Machine-learning estimates, not calculations

* molybdenum(110) [Im-3m]/NdMg2(111) [Fd-3m] interface: ML-r2SCAN+rVV10 work of separation 3 J m⁻²
* Ta5Ge3(110) [I4/mcm]/ditantalum nitride (10-10) [P-31m] interface: ML-r2SCAN+rVV10 work of separation 4.7 J m⁻²
* Sb2Te(0001) [P-3m1]/silicon diselenide (100) [Ibam] interface: ML-r2SCAN+rVV10 (remark: this method failed a lab check: work of separation) work of separation 0.2 J m⁻²
* technetium(10-10) [P63/mmc]/magnesium oxide (100) [Fm-3m] interface: ML-r2SCAN+rVV10 (remark: this method failed a lab check: work of separation) work of separation 1.1 J m⁻²